Learned estimates of DFT results for known or invented materials (not first-principles results)

With ML-DFT (r2SCAN), we obtain for K₂TbBSe₃O₁₀ (#2) a formation energy of -1.90 eV/atom.
With ML-DFT (r2SCAN), we obtain for Mn₃SiC (#63) a formation energy of -0.20 eV/atom.
With ML-DFT (r2SCAN), we obtain for Y3BeCrS7 (P4/nmm) a formation energy of -1.83 eV/atom.
With ML-DFT (r2SCAN), we obtain for Mg₃Rh₄Zn (#5) a formation energy of -0.43 eV/atom.